Neural-network predictions for possibly hypothetical materials (not first-principles results).

compound  space group  method  result
(20-1) LiBa3Pb3 surface  C2/m  ML-r2SCAN+rVV10  γ_surf 0.5 J/m^2
C16H14F2O3S  P1  ML-r2SCAN+rVV10  K_0 12 GPa